Output of a DFT surrogate for known or invented materials (not simulated directly).

| formula | symmetry | theory | result |
|---|---|---|---|
| Ca$_2$Mg$_5$Zr$_3$Ga$_5$ intermetallic | P$\bar{3}$ | ML-r²SCAN | plasma frequency ω$_p$ 2.34 eV |
| RuPt$_2$IrGa$_4$ intermetallic | R$\bar{3}$m | ML-r²SCAN | plasma frequency ω$_p$ 4.93 eV |
| MoFe$_2$Ir intermetallic | P4/mmm | ML-r²SCAN | plasma frequency ω$_p$ 5.00 eV |
| Ba$_2$Pt$_2$Al intermetallic | R$\bar{3}$m | ML-r²SCAN+rVV10 | plasma frequency ω$_p$ 3.61 eV |
| HfRuRhGe (hafnium ruthenium rhodium germanide) | I$\bar{4}$m2 | ML-r²SCAN | plasma frequency ω$_p$ 4.75 eV |
| ScFe$_2$Pd$_9$ intermetallic | P4/mmm | ML-r²SCAN | plasma frequency ω$_p$ 4.05 eV |
| Y$_2$Rh$_3$IrSi$_4$ (yttrium rhodium iridium silicide) | Pm | ML-r²SCAN | plasma frequency ω$_p$ 3.97 eV |
| YMg$_2$Au intermetallic | P4/mmm | ML-r²SCAN | plasma frequency ω$_p$ 5.00 eV |
| YCa3Mn | P21/m | ML-r²SCAN | plasma frequency ω$_p$ 1.67 eV |
| Au$_6$PtBi intermetallic | Pm$\bar{3}$ | ML-r²SCAN | plasma frequency ω$_p$ 4.43 eV |
| Nb$_3$FeRu$_2$ intermetallic | Cmmm | ML-r²SCAN | plasma frequency ω$_p$ 3.70 eV |
| Ta$_{10}$Ga$_{18}$B$_3$C$_7$ | Fd$\bar{3}$m | ML-r²SCAN | Drude plasma frequency calculated with r2SCAN 2.45 eV |
| CuPdTe$_2$ (copper palladium telluride) | P$\bar{3}$m1 | ML-r²SCAN | plasma frequency ω$_p$ 6.04 eV |
| La3PdPt | P1 | ML-r²SCAN | plasma frequency ω$_p$ 1.88 eV |
| Li$_3$Bi$_6$O$_{11}$ (lithium bismuth oxide) | P$\bar{3}$m1 | ML-r²SCAN | plasma frequency ω$_p$ 1.18 eV |
| Ta2Ru5Si | Pbam | ML-r²SCAN | plasma frequency ω$_p$ 3.10 eV |